Estimates, from a fitted model

ML-estimated Debye temperature [K]
Ni3Lu4 | 186
Sm2K2Sb2Te9 | 154
Al2Cr3C | 456
BaV2Ge2Pd2S8 | 269
FIO5PbSe | 203
PSZn | 333
BaNb | 140
Ru4Ca3AgO12 | 474
EuSc2Si2 | 350
SnZnNa2 | 233
AgZn2Na3 | 208
Dy2Zr2O7 [Fd-3m] | 515
NiPt4Ca | 284
NbTaTiCo | 294
Bi2Se | 155
Li0.95Na0.05AlMg2 | 427
Cr2Sc12Mg3Ce2Ge9 | 358
La3Ag0.0378Ni1.8522Sn7 | 248
Ni3K4O9 | 319
I2O7 | 275
SmNa3S3 | 299
SrSi3Sb | 316
GaMnY2 | 277
Mn7Bi4Te13 | 164
La2Ca3BaSb2O12 | 447
Na2Ni12As7 | 322
CrGeIr | 316
Ba5In4Pb5 | 150
Sn3PtSr | 199
AuTbSi3 | 355
Ti1.47Ni2Sn1.53 | 356
Co2Ca3Si3O12 | 728